Estimates, from a fitted model

For each compound: ML-estimated bulk modulus [GPa]; ML-estimated atomic volume [Å³]; ML-estimated enthalpy of formation from the elements [eV per atom]; ML-estimated T_m [kelvin]; ML-estimated Young's modulus [GPa]
MoC: 351 10.25 -0.19 2900 546
HfCdO3: 168 12.74 -2.83 2200 182
CuSiSb₂Br₂O₅: 30.3 18.58 -1.60 840 47.0
KTl₂I₃: 14.1 40.5 -0.94 660 17.5
EuCo₀.₉₈Mg₀.₀₂Ge₃: 77 18.46 -0.51 1200 118
Pd₂Bi: 119 18.03 -0.30 1100 73
NaCa₃Sn₆SbF₂₄: 30.3 16.01 -2.88 740 37.7
CoMo₃: 265 14.42 0.00 2000 287
FeCoReIr0.8Ru0.2: 277 12.81 -0.07 1800 354
Se₈Ga₂₁: 50.1 21.1 -0.34 670 71
Ba₂Mn₃Ga₂S₂: 54 22.8 -1.01 1300 83
Al0.78Fe0.22HO2 (Pmn21): 148 7.78 -2.33 1300 246
Ca₃MnGe₂: 51 24.9 -0.60 1500 78
FeCoSi₃: 173 12.44 -0.36 1500 246
TbFO: 140 13.45 -4.21 2400 181
Sr(BrO3)2: 31.9 16.37 -0.82 780 41.7
TbTaS4: 74 21.4 -1.60 1700 79
Cs₃Co₂I₇: 10.6 42.8 -1.05 740 13.3
FeAsS4: 34.7 20.1 -0.30 910 60
CdAg₃(RhO₃)₂: 133 13.19 -0.71 1300 84
CuFe2Se3: 38.3 21.0 -0.36 1100 48.7
P₀.₂₅Si₀.₇₅ (Cmce): 57 19.34 -0.11 1300 107
NaInS2O6 (Pnma): 34.6 13.92 -1.65 870 46.0
HfSe: 141 19.07 -1.28 2400 202
C₁₂O: 88 8.97 -0.06 1600 168
Ga5Br7 (Cc): 14.0 30.6 -0.95 510 19.0
Pb0.3Fe0.7O1.968: 160 11.17 -1.24 1400 164
Te₃P₂: 27.5 27.5 0.04 640 43.6
LaV₀.₁Cr₀.₉Ge₃: 85 19.13 -0.53 1300 127
Co₂Mo₃Ga: 235 13.77 -0.11 1600 221
LiSe₃: 21.1 22.9 -0.49 600 31.3
Cl₆Cs₂S: 13.3 29.6 -1.24 760 17.8